Estimated by a model fitted to DFT

- monoclinic O2Zr (space group P2_1/c), Lu_Zr-N_O pair: ML-HSE binding energy (positive if they attract) (Lu_Zr(-1) + N_O(+4) → Lu_Zr–N_O(+3)) 1 eV
- beta-Ga2O3 (space group C2/m), Sn on Ga's site next to interstitial C: surrogate HSE binding energy (positive if they attract) (Sn_Ga(+1) + C_i(+2) → Sn_Ga–C_i(+3)) -0.79 eV